Estimates, from a fitted model

# ML-estimated Poisson's ratio ν; ML-estimated formation enthalpy [eV/atom]
AuMn$_4$, 0.27 -0.10
Ba$_{0.94}$Eu$_{0.06}$Co$_2$As$_2$, 0.25 -0.65
K9LaCo4Sn3As12, 0.27 -0.54
K$_3$LaP$_2$ (No. 164), 0.27 -0.82
Mg$_3$Bi$_2$Si$_3$O$_{12}$, 0.26 -2.66
Nb3B2Ti2N3, 0.22 -1.29
Mg$_{0.97}$As$_{0.03}$ (No. 194), 0.28 -0.06
TaNiMn, 0.28 -0.23
C3Ca2Hf3N2, 0.22 -1.17
TiC$_{0.819}$Si$_{0.091}$, 0.18 -0.96
Te$_2$SCl$_2$O$_{10}$, 0.26 -0.91
Ti2.03Si1.97, 0.22 -0.79
Hf$_4$InN$_3$, 0.25 -1.53
TlBr$_3$, 0.31 -0.58
Mg$_{0.99}$Mn$_{0.01}$O$_2$H$_2$, 0.17 -1.92
Mg$_4$Cd$_3$S$_7$, 0.36 -1.27
Cd$_4$Sb$_2$S$_9$, 0.30 -0.50
SrSm$_2$Fe$_2$O$_7$, 0.30 -2.90
Cu2Ga0.06Ge0.94Se3, 0.27 -0.31
CuPIr, 0.36 -0.35
Cu$_2$Ga$_{0.1}$Sn$_{0.9}$P$_3$, 0.29 -0.15
Cu3H2Ti2O8, 0.30 -1.87
CoZrN$_2$, 0.29 -1.04
AgBrH$_6$O$_2$, 0.34 -0.71
CuCdAlS3, 0.34 -0.92
Ti2Si2Mo3N3, 0.26 -0.95
NaAg$_2$PO$_4$, 0.40 -1.68
AlN$_2$, 0.16 -0.80
Ti3AlN2, 0.22 -1.44
V$_2$Se$_5$, 0.26 -0.64